ML estimates for known or invented materials (not first-principles results)

| Compound | Space group | Functional | Asymptotic Curie temperature [K] |
|---|---|---|---|
| LaMnInSe3 | Pnma, No. 62 | ML-DFT-r2SCAN | -353 |